Surrogate-model predictions

Q: What does estimated r²SCAN+rVV10 give for Fm-3m LiH(100) on Pm-3m Na3OCl(100)?
A: The work per unit area to separate the interface into two free surfaces is 0.59 J/m².

Task: estimate the estimated r²SCAN+rVV10 result for I4/mmm BaO2(110) on F-43m ZnTe(111)B.
Answer: work per unit area to separate the interface into two free surfaces 0.49 J/m²

Task: estimate the estimated r²SCAN+rVV10 result for P63/mcm Sc5Si3(10-10) on P-6m2 WN(10-10).
Answer: work per unit area to separate the interface into two free surfaces 2.96 J/m²

Q: What does estimated r²SCAN+rVV10 give for La(001) deposited on SrMoO4(112) (scheelite structure) (remark: this method failed a lab check: a work of adhesion's change between two substrates)?
A: The reversible work per unit area to separate the interface into two free surfaces is 1.34 J/m².

Q: What does estimated r²SCAN+rVV10 give for F-43m BeS(110) on R3m ZrCl2(0001)?
A: The work per unit area to separate the interface into two free surfaces is 0.26 J/m².

Q: What does estimated r²SCAN+rVV10 give for CaCd2P2(10-11) (P-3m1) grown on RbHoSe2(10-11) (R-3m)?
A: The work per unit area to separate the interface into two free surfaces is 0.58 J/m².

Q: What does estimated r²SCAN+rVV10 give for Ag(110) (Fm-3m) grown on InN(11-20) (P6_3mc) (remark: this method failed a lab check: work of separation)?
A: The work per unit area to separate the interface into two free surfaces is 1.43 J/m².

Task: estimate the estimated r²SCAN+rVV10 result for PtGe2(101) (Pnnm) grown on TmMg(110) (Pm-3m).
Answer: work per unit area to separate the interface into two free surfaces 3.14 J/m²

Q: What does estimated r²SCAN+rVV10 give for Sb2Se3(100) (Pnma) grown on SrHfO3(001) (Pnma)?
A: The work per unit area to separate the interface into two free surfaces is 0.57 J/m².

Q: What does estimated r²SCAN+rVV10 give for NaTmS2(0001) (R-3m) grown on Li2S(111) (Fm-3m)?
A: The work per unit area to separate the interface into two free surfaces is 0.65 J/m².

Q: What does estimated r²SCAN+rVV10 give for Pt2Si3(0001) (P6_3/mmc) grown on Tc(10-10) (P6_3/mmc)?
A: The work per unit area to separate the interface into two free surfaces is 3.78 J/m².

Q: What does estimated r²SCAN+rVV10 give for BaNb7O9(001) (P4/mmm) grown on NiAl(111) (Pm-3m)?
A: The work per unit area to separate the interface into two free surfaces is 1.49 J/m².

Task: estimate the estimated r²SCAN+rVV10 result for Im-3m Li(111) on F-43m TaRuSb(110) (remark: this method failed a lab check: work of separation).
Answer: work per unit area to separate the interface into two free surfaces 2 J/m²

Q: What does estimated r²SCAN+rVV10 give for IrSi(010) (Pnma) grown on Ta2C(01-11) (P-3m1)?
A: The work per unit area to separate the interface into two free surfaces is 3.81 J/m².

Q: What does estimated r²SCAN+rVV10 give for Nb(110) (Im-3m) grown on SrN2O6(110) (Pa-3) (remark: this method failed a lab check: work of separation)?
A: The work per unit area to separate the interface into two free surfaces is 3.03 J/m².

Task: estimate the estimated r²SCAN+rVV10 result for NiB(111) (Cmcm) grown on ScS(100) (Fm-3m).
Answer: work per unit area to separate the interface into two free surfaces 1.84 J/m²

Q: What does estimated r²SCAN+rVV10 give for ScRh3(111) (Pm-3m) grown on As(0001) (R-3m)?
A: The work per unit area to separate the interface into two free surfaces is 2.47 J/m².

Q: What does estimated r²SCAN+rVV10 give for MoO2(100) (P4_2/mnm) grown on KErS2(10-14) (R-3m) (remark: this method failed a lab check: work of separation)?
A: The work per unit area to separate the interface into two free surfaces is 0.58 J/m².

Q: What does estimated r²SCAN+rVV10 give for MoO2(100) (P4_2/mnm) grown on TaN(11-20) (P-62m)?
A: The work per unit area to separate the interface into two free surfaces is 0.64 J/m².

Q: What does estimated r²SCAN+rVV10 give for Nb2GaC(0001) (P6_3/mmc) grown on ZrMo2(111) (Fd-3m)?
A: The work per unit area to separate the interface into two free surfaces is 5.92 J/m².

Task: estimate the estimated r²SCAN+rVV10 result for W(100) (Pm-3n) grown on Nd2O2S(0001) (P-3m1) (remark: this method failed a lab check: work of separation).
Answer: work per unit area to separate the interface into two free surfaces 2.07 J/m²

Task: estimate the estimated r²SCAN+rVV10 result for NbSe2(0001) (P6_3/mmc) grown on Ba2PCl(0001) (R-3m) (remark: this method failed a lab check: work of separation).
Answer: work per unit area to separate the interface into two free surfaces 0.3 J/m²

Task: estimate the estimated r²SCAN+rVV10 result for Cu(100) (Fm-3m) grown on MgB2(10-10) (P6/mmm).
Answer: work per unit area to separate the interface into two free surfaces 3.32 J/m²

Task: estimate the estimated r²SCAN+rVV10 result for W(110) on TiSi2(111) (C49 structure) (remark: this method has passed no lab check, and failed one on pairs that react).
Answer: reversible work per unit area to separate the interface into two free surfaces 4.28 J/m²